Properties predicted by machine learning for materials that may not exist (not calculations).

[ML-r²SCAN] SrMgPdGa (space group R3m): least unscreened plasma energy over polarisations = 2.50 eV
[ML-r²SCAN] VCr3Ge2 (space group P63/mmc, hexagonal): least unscreened plasma energy over polarisations = 2.06 eV
[ML-r²SCAN] Nd2Zr2GaPt (space group R3): least unscreened plasma energy over polarisations = 2.00 eV
[ML-r²SCAN] Y2Zn4GaSi3 (space group P-4m2, tetragonal): least unscreened plasma energy over polarisations = 2.62 eV
[ML-r²SCAN] Ca3In10Ga5H2 (space group P31m, trigonal): least unscreened plasma energy over polarisations = 2.75 eV
[ML-r²SCAN] ScWGa4 (space group Immm, orthorhombic): least unscreened plasma energy over polarisations = 3.11 eV
[ML-r²SCAN] Ca3Ti2Fe6Si7 (space group Imma): least unscreened plasma energy over polarisations = 1.24 eV
[ML-r²SCAN] BiCa2Ge6 (space group P6/mmm, hexagonal): least unscreened plasma energy over polarisations = 4.61 eV
[ML-r²SCAN] Ba2Sr10Mg4AlGa8Ge3 (space group P-4m2): least unscreened plasma energy over polarisations = 0.78 eV
[ML-r²SCAN] NiAu3Lu3 (space group R-3, rhombohedral): least unscreened plasma energy over polarisations = 2.84 eV
[ML-r²SCAN] SrZnBN (space group P4/nmm, tetragonal): least unscreened plasma energy over polarisations = 1.42 eV
[ML-r²SCAN] Ba2Mg3AgPd2Au4 (space group I-4m2, tetragonal): least unscreened plasma energy over polarisations = 3.68 eV
[ML-r²SCAN] Nb2Pt2Au (space group P4/mbm, tetragonal): least unscreened plasma energy over polarisations = 3.22 eV
[ML-r²SCAN] LaRhAu2 (space group Cmcm, orthorhombic): least unscreened plasma energy over polarisations = 2.68 eV
[ML-r²SCAN] Er4IrPd8Ru7 (space group I4/mmm): least unscreened plasma energy over polarisations = 2.55 eV
[ML-r²SCAN] Ni4ZnAl (space group C2/m, monoclinic): least unscreened plasma energy over polarisations = 5.02 eV